According to ML-r2SCAN with HSE06's shift, melt-quenched amorphous La-Hf-O-N (cation ratio La:Hf = 68:32, N/(N+O) = 0.26) (remark: a learned potential made the glass; this method failed a lab check) has an estimated Tauc gap of 3.37 eV. At the ML-r2SCAN with HSE06's shift level, amorphous Si25As20Se55 (remark: a learned potential made the glass; this method failed a lab check) shows an estimated Tauc gap of 2.08 eV. At the ML-r2SCAN with HSE06's shift level, melt-quenched amorphous Hf-La-Al-O-N (cation ratio Hf:La:Al = 75:14:11, N/(N+O) = 0.43) (remark: a learned potential made the glass; this method failed a lab check) shows an estimated Tauc gap of 3.43 eV. At the ML-r2SCAN with HSE06's shift level, melt-quenched amorphous SiTaTiOx (Si:Ta:Ti = 46:37:17) (remark: a learned potential made the glass; this method failed a lab check) shows an estimated Tauc gap of 4.66 eV. At the ML-r2SCAN with HSE06's shift level, amorphous Si90P6Co4 oxynitride with 19% N (remark: a learned potential made the glass; this method failed a lab check) shows an estimated Tauc gap of 5.07 eV. According to ML-r2SCAN with HSE06's shift, melt-quenched amorphous Ge–As–Se–S (17 at.% Ge, 25 at.% As, 37 at.% Se and 21 at.% S) (remark: a learned potential made the glass; this method failed a lab check) has an estimated Tauc gap of 1.75 eV. According to ML-r2SCAN with HSE06's shift, melt-quenched amorphous Ta–Ga–Sb–Se (45 at.% Ta, 41 at.% Ga, 4 at.% Sb and 10 at.% Se) (remark: a learned potential made the glass; this method failed a lab check) has an estimated Tauc gap of 2.32 eV. At the ML-r2SCAN with HSE06's shift level, melt-quenched amorphous TaSiLaOx (Ta:Si:La = 50:36:14) (remark: a learned potential made the glass; this method failed a lab check) shows an estimated Tauc gap of 5.05 eV. According to ML-r2SCAN with HSE06's shift, amorphous Si48Y41B11 oxynitride with 60% N (remark: a learned potential made the glass; this method failed a lab check) has an estimated Tauc gap of 4.12 eV. According to ML-r2SCAN with HSE06's shift, melt-quenched amorphous Te-Y-O-N (cation ratio Te:Y = 83:17, N/(N+O) = 0.5) (remark: a learned potential made the glass; this method failed a lab check) has an estimated Tauc gap of 2.60 eV. At the ML-r2SCAN with HSE06's shift level, melt-quenched amorphous Sb–Te–S (42 at.% Sb, 14 at.% Te and 44 at.% S) (remark: a learned potential made the glass; this method failed a lab check) shows an estimated Tauc gap of 1.23 eV. At the ML-r2SCAN with HSE06's shift level, amorphous Ge16W17Te19S48 (remark: a learned potential made the glass; this method failed a lab check) shows an estimated Tauc gap of 1.30 eV. At the ML-r2SCAN with HSE06's shift level, melt-quenched amorphous SiMgHfOx (Si:Mg:Hf = 61:22:17) (remark: a learned potential made the glass; this method failed a lab check) shows an estimated Tauc gap of 6.30 eV. According to ML-r2SCAN with HSE06's shift, amorphous Zn71Fe29 oxide (remark: a learned potential made the glass; this method failed a lab check) has an estimated Tauc gap of 2.77 eV. According to ML-r2SCAN with HSE06's shift, amorphous Si69Ge19Al12 oxide (remark: a learned potential made the glass; this method failed a lab check) has an estimated Tauc gap of 5.86 eV. At the ML-r2SCAN with HSE06's shift level, amorphous Ta84Y14Si2 oxide (remark: a learned potential made the glass; this method failed a lab check) shows an estimated Tauc gap of 4.73 eV.